| Formula | Space group | Case | Theory | Remark | Result |
|---|---|---|---|---|---|
| Al0.25In0.75As/Al0.4375In0.5625As interface, pseudomorphic on InP(110) | - | - | ML-HSE06 with spin–orbit coupling | this method failed a lab check | hole barrier from the first layer into the second 0.2 eV |
| C2H7N7 | Pnma | (001) surface | ML-r²SCAN+D4 | - | ionization energy 6.1 eV |
| β-Ga2O3/β-Al1.25In0.5Ga0.25O3 interface, pseudomorphic on β-Al0.75In0.25GaO3(−201) | - | - | an ML model of a dielectric-dependent hybrid with spin–orbit coupling | this method failed a lab check | hole barrier from the first layer into the second -0.1 eV |
| monoclinic rhodium iridium antimonide (Rh2IrSb8) | Cm, #8 | - | ML-r2SCAN meta-GGA | - | predicted band gap 0.0 eV |
| orthorhombic europium nickel silicide (EuNiSi2) | Cmcm, #63 | (010) slab | ML-r2SCAN meta-GGA | - | adsorption energy of O by r2SCAN -1.9 eV |
| monoclinic gold tin antimonide (Au5SnSb2) | P21/m, #11 | (100) slab | ML-r2SCAN meta-GGA | - | work function 4.6 eV |
| rhombohedral strontium gallium oxide (Sr3Ga2O6) | R3, #146 | - | ML-r2SCAN meta-GGA | - | formation energy -2.6 eV/atom |
| cubic Hf8BC7 | Fm-3m, #225 | (110) slab | ML-RPBE | - | adsorption energy of H by RPBE -1.0 eV |
| monoclinic Zn2SbN3 | C2/m, #12 | (201) slab | ML-RPBE | - | adsorption energy of S by RPBE -0.3 eV |
| Ni2Ge | P63/mmc | - | ML-r2SCAN meta-GGA | - | formation energy -0.2 eV/atom |
| GdLu6AlMo12O48 | P1 | - | ML-r²SCANh | - | static dielectric constant 8 |
| R3m GeTe(11-20) on Ama2 Sr2SnS4(100) | - | - | ML-r²SCAN+rVV10 with HSE06 band edges | - | valence offset (film less substrate) 2.1 eV |
| monolayer SnO on Nb2CS2 | - | - | ML-r²SCAN+rVV10 | - | unrelaxed work of separation 0.3 J/m² |
| AlAs0.4375P0.5625/In0.375Al0.3125Ga0.3125P on GaAs(001) | - | - | ML-HSE06 with spin–orbit coupling | this method failed a lab check | hole barrier from the first layer into the second -0.1 eV |
| amorphous Ti61Te39 oxynitride with 25% N | - | - | ML-r²SCAN with HSE06's shift | a learned potential made the glass; this method failed a lab check | predicted Tauc gap 3.0 eV |
| monoclinic RbSc(CO3)2 | C2/c, #15 | - | ML-r2SCAN meta-GGA | - | static dielectric constant 8 |